Surrogate-model predictions

We ran ML-predicted r2SCAN+rVV10 on CrB4(100) [Pnnm] deposited on BaTiO3(100) [Amm2] (remark: this method failed a lab check: work of separation) and found that its W_sep is 3.06 J/m^2.

When Pt(110) [Fm-3m] deposited on Ag2O(110) [Pn-3m] is calculated with ML-predicted r2SCAN+rVV10 (remark: this method failed a lab check: work of separation), the W_sep is 2.67 J/m^2.